Estimated by a model fitted to DFT

Within estimated HSE06, the complex formed by a vanadium-on-silicon substitution and a boron-on-silicon substitution in zinc-blende Si0.5Ge0.5 (space group F-43m) (an ordered alloy) is found to have a pairing energy for E_F at the CBM (positive if bound) of -0.26 eV. Within ML-predicted HSE06, the nearest-neighbour pair of the Co interstitial and the C_Si substitutional defect in silicon is found to have a charge-neutral pair binding energy of 0.08 eV.